Estimates, from a fitted model

For each compound: ML-estimated thermal expansion coefficient [ppm/K]; ML-estimated formation enthalpy per atom [eV per atom]; ML-estimated volume per atom [Å³]
Eu3In2Fe3O12 | 7.6, -2.46, 12.66
Al1.477Ga0.5Fe0.028Si0.995O5 | 4.4, -3.16, 10.96
K4In2O5 | 18.3, -1.71, 18.65
P9InN16 | 5.3, -0.41, 11.58
Al0.3Sc0.7N | 8.0, -1.96, 10.66
Ti6C2O | 8.1, -1.18, 12.75
BaLi2Cd2Ge2 | 19.8, -0.42, 22.7
Gd3Mg9NbW3O25 | 9.2, -3.00, 11.29
Te13O2 | 24.1, -0.19, 30.8
cubic Fe2.41Be0.018Al0.342O4 (Fd-3m) | 8.7, -1.92, 10.27
Lu4Ti3O4 | 10.1, -2.37, 14.64
ReC2S2Cl2 | 21.3, -0.19, 22.1
P63mc Co4GeC4 | 9.1, 0.12, 9.54
Ga4SiC4 | 8.3, 0.07, 12.40
cubic Ho2Zr2O7 (Fd-3m) | 8.8, -3.84, 13.06
MnZrN2 | 8.7, -1.32, 11.38
EuAl2TiS6 | 12.3, -1.64, 21.3
Pn-3m CdP2C2 | 9.0, 0.57, 23.6
SrNd2O4 | 12.0, -3.53, 15.91
SrAl2GeS6 | 10.9, -1.33, 22.3
CrTeS4 | 14.0, -0.39, 21.1
Sr0.14Y2.86GaS6 | 11.1, -2.01, 22.4
Pt0.81Rh0.19 | 9.0, 0.03, 14.81
Pbam Ag5Au3O2 | 15.5, -0.15, 16.06
Hf0.1Zr1.9Al4C5 | 6.9, -0.59, 11.87
Co0.32Zn0.68O | 10.2, -1.61, 10.72
Lu8B11 | 8.2, -0.76, 13.29
RbLiGdClO5 | 29.6, -1.95, 15.05
Mg2Os2O7 | 5.7, -1.82, 10.74
Ti(WO4)2 | -8.1, -2.46, 16.56
RbAgS | 27.8, -0.79, 27.3
KNb2Sn2F15 | 21.7, -2.96, 15.11